{"compound": "amorphous Si₀.₆₆Al₀.₂₆La₀.₀₈O₁.₅₄₄N₀.₁₉₁", "method": "ML-DFT (r2SCAN)", "remark": "a learned potential made the glass", "formation energy [eV/atom]": -2.8}
{"compound": "amorphous HfO₀.₉₇₉N₀.₆₈", "method": "ML-DFT (r2SCAN)", "remark": "a learned potential made the glass", "static dielectric constant": 24}
{"compound": "Ti3Te4", "space_group": "C2/m", "system": "Te migration by the vacancy mechanism, path: the easiest", "method": "ML-r²SCAN+rVV10 on a learned potential's paths", "migration barrier [eV]": 1.2}
{"compound": "junction between Al₀.₈₇₅Ga₀.₁₂₅Sb and InAs₀.₁₈₇₅P₀.₈₁₂₅, strained to GaSb (110)", "method": "ML-HSE06 + SOC", "remark": "this method failed a lab check", "hole barrier from the first layer into the second [eV]": 0.5}
{"compound": "Co4ZrO6", "space_group": "R-3c", "method": "ML-r²SCAN+U", "static permittivity": 23}
{"compound": "AgAu₂PS₄", "space_group": "I222", "method": "ML-DFT (r2SCAN)", "electronic permittivity by r2SCAN": 6.8}
{"compound": "Ir", "space_group": "Fm-3m", "system": "isolated Au solute atom", "method": "ML-DFT (r2SCAN)", "heat of solution from its element [eV]": 1.4}
{"compound": "Al", "space_group": "Fm-3m", "system": "isolated Ga solute atom", "method": "ML-DFT (r2SCAN)", "heat of solution from its element [eV]": 0.3}
{"compound": "Cd₂Ge₃Te₈", "space_group": "P4₃32", "method": "ML-hybrid DFT (HSE06)", "estimated band gap [eV]": 1.0}
{"compound": "MgGa₄As₄Se", "space_group": "R3m", "method": "ML-DFT (r2SCAN)", "hole mass [m_e]": 0.5}
{"compound": "(211) HfW₃N₄ surface", "space_group": "Pm-3m", "method": "ML-RPBE", "adsorption energy of O by RPBE [eV]": -0.9}
{"compound": "KAu₃Te₂", "space_group": "P-3m1", "method": "ML-r²SCAN+rVV10", "remark": "without LO-TO splitting", "top optical phonon [cm⁻¹]": 194}
{"compound": "1L GaSe/CuZn(110)", "method": "ML-r²SCAN+rVV10", "unrelaxed work of separation [J/m²]": 0.3}
{"compound": "CuBeGaSe3", "space_group": "C2221", "system": "neutral Ga vacancy, Ga-rich", "method": "ML-r²SCAN+rVV10", "defect formation energy [eV]": 2.8}
{"compound": "a-SiO₂/a-HfO₂ (oxide layer: 50% Ta + 50% Y)", "method": "ML-DFT (r2SCAN)", "remark": "a learned potential made the glass; this method failed a lab check; the HfO2 is largely crystalline", "threshold shift [V]": -0.19}
{"compound": "(010) Pd₁₃Tl₃ surface", "space_group": "Amm2", "method": "ML-DFT (r2SCAN)", "work function [eV]": 4.6}
{"compound": "LiSr₄Al₂B₈O₁₈Br₃", "space_group": "P4₂nm", "method": "ML-DFT (r2SCAN)", "estimated band gap [eV]": 5.0}
{"compound": "(100) SiCl₄ surface", "space_group": "Pbcn", "method": "ML-DFT (r2SCAN)", "ionization potential [eV]": 8.3}
{"compound": "amorphous As₇₀C₇O₁₀H₁₃ (at.%, 1.943 g/cc)", "method": "ML-DFT (r2SCAN)", "remark": "a learned potential made the glass", "static dielectric constant": 14}
{"compound": "AgNiAsS2", "space_group": "Cmc21", "method": "ML-hybrid DFT (HSE06)", "estimated band gap [eV]": 0.3}
{"compound": "Be₂HF₃", "space_group": "P2₁/c", "method": "ML-hybrid DFT (HSE06)", "estimated band gap [eV]": 8.9}
{"compound": "amorphous SiO2/HfO2 with an oxide layer of 75% Sn and 25% Gd", "method": "ML-DFT (r2SCAN)", "remark": "a learned potential made the glass; this method failed a lab check; the HfO2 is largely crystalline", "threshold shift [V]": -0.12}
{"compound": "(001) IrInTe surface", "space_group": "P2₁/c", "method": "ML-DFT (r2SCAN)", "surface energy [J/m²]": 0.9}
{"compound": "GaAl7N8", "space_group": "Cm", "system": "Mg on Al's site", "method": "an ML model of the study of a defect (r²SCAN, against HSE06's band edges, with one trapped carrier's self-interaction removed)", "remark": "further charges may be stable", "defect's formation energy in mid-gap, under the growth that favours it [eV]": 0.5}